* Ba3Mn2ScO9 (P-3m1): ML-HSE06 hybrid DFT estimated Eg 0.00 eV
* Bi24InGa7O48 (Cm): ML-HSE06 hybrid DFT estimated Eg 3.40 eV
* Cu8Ti15MoO40 (P1): ML-HSE06 hybrid DFT estimated Eg 1.51 eV
* GaSiCl (Cmcm): ML-HSEsol estimated Eg 0.98 eV
* H26C28S3N8 (R3): ML-HSE06 hybrid DFT estimated Eg 3.56 eV
* Sr2Zn2SnSi (P2/m): ML-HSE06 hybrid DFT estimated Eg 0.00 eV
* Ti15Al22V3Si2Ni36 (P4/m): ML-HSE06 hybrid DFT estimated Eg 0.00 eV
* CsKSn2O3 (P213): ML-HSE06 hybrid DFT estimated Eg 2.14 eV
* Sr3Ca2In2GeO10 (Iba2): ML-HSE06 hybrid DFT estimated Eg 3.19 eV
* HfO(C2O4) (R-3m): an ML model of an optimally tuned hybrid with spin-orbit coupling estimated Eg 6.10 eV
* Ba2MnMo2F14 (C2/c): ML-HSE06 hybrid DFT estimated Eg 2.86 eV
* NaLiCaO2 (P4/nmm): ML-HSE06 hybrid DFT estimated Eg 4.97 eV
* C2H3KS3 (P21/c): ML-HSE06 hybrid DFT estimated Eg 3.35 eV
* GdSn22TaO48 (Cmm2): ML-HSE06 hybrid DFT estimated Eg 3.03 eV
* Cs2HgGeTe4 (C2): ML-HSE06 hybrid DFT estimated Eg 1.54 eV
* Ba2NdSi2Ni10Pt2 (C222): ML-HSE06 hybrid DFT (remark: 4f levels left out) estimated Eg 0.00 eV